ML-r2SCAN+rVV10 shifted to the HSE06 gap predicts that KIn2NaSe3S (Cmcm) has a refractive-index anisotropy at 589 nm of 0.184.
ML-DD-RSH-CAM gives interstitial H in PbTi2O6 (C2/m) (remark: further charges may be stable) a donor ionization energy (+1/0) of 0.10 eV.
ML-DFT-r2SCAN predicts that Li₈Ir₂Au (C2/m) has a R_min at the reflectivity dip of 51.7 %.
ML-r2SCAN+rVV10 gives V₂CSe₂ (P3̄m1) a Pugh ratio (K/G) of 1.48.